Predictions of a model fitted to DFT for possibly hypothetical materials (not simulated directly).

According to ML-r2SCAN+U, a neutral O-site vacancy in clinopyroxene NaCrGe2O6 (O-rich growth conditions) has an E_form of 3.76 eV.
At the ML-r2SCAN level, a neutral Dy-site vacancy in monoclinic Dy-Ru-In compound Dy2Ru2In (C2/c, no. 15) (Dy-rich growth conditions) shows an E_form of 3.57 eV.
At the ML-r2SCAN level, a neutral Ti-site vacancy in monoclinic bismuth titanium oxide (Bi2Ti3O9) (P21, no. 4) (Ti-rich growth conditions) shows an E_form of 12.65 eV.
According to ML-r2SCAN, a neutral Nb vacancy in Ir2NbAl (I4/mmm) (Nb-rich) has an E_form of 1.50 eV.
At the ML-PBEsol level, a neutral N-site vacancy in trigonal Zr8Ga4CN3 (P-3m1, no. 164) (N-rich growth conditions) shows an E_form of 4.33 eV.
At the ML-r2SCAN+U level, a neutral O-site vacancy in orthorhombic Ba3(NbO4)2 (Cmce, no. 64) (O-rich growth conditions) shows an E_form of 5.85 eV.
At the ML-r2SCAN+rVV10 level, a neutral Ta-site vacancy in rhombohedral TaCO4 (R-3m, no. 166) (Ta-rich growth conditions) shows an E_form of 13.44 eV.
At the ML-r2SCAN level, a neutral Bi-site vacancy in cubic Ti-Rh-Bi compound TiRhBi (F-43m, no. 216) (Bi-rich growth conditions) shows an E_form of 4.35 eV.
At the ML-r2SCAN level, a neutral O-site vacancy in monoclinic Rb6V6Ni6Sb6O37 (C2/c, no. 15) (O-rich growth conditions) shows an E_form of 2.75 eV.
At the ML-r2SCAN level, a neutral O-site vacancy in tetragonal BaSr3Al2Nb2O12 (P42/mcm, no. 132) (O-rich growth conditions) shows an E_form of 6.38 eV.
According to ML-r2SCAN, a neutral Al-site vacancy in chalcopyrite silver aluminum telluride (Al-rich growth conditions) has an E_form of 3.17 eV.
According to ML-r2SCAN, a neutral Ti vacancy in Pd2TiMg (Fm-3m) (Ti-rich) has an E_form of 1.78 eV.
At the ML-r2SCAN level, a neutral Sc-site vacancy in trigonal lutetium scandium nitride (LuSc2N2) (P-3m1, no. 164) (Sc-rich growth conditions) shows an E_form of 3.22 eV.
According to ML-r2SCAN+U, a neutral O-site vacancy in orthorhombic SrAs3O7 (Pmmn, no. 59) (O-rich growth conditions) has an E_form of 1.37 eV.
According to ML-r2SCAN, a neutral O-site vacancy in triclinic RbTlGeO3 (P-1, no. 2) (O-rich growth conditions) has an E_form of 3.44 eV.
At the ML-r2SCAN level, a neutral Th-site vacancy in rhombohedral lanthanum thorium oxide (La4Th3O12) (R-3, no. 148) (Th-rich growth conditions) shows an E_form of 15.16 eV.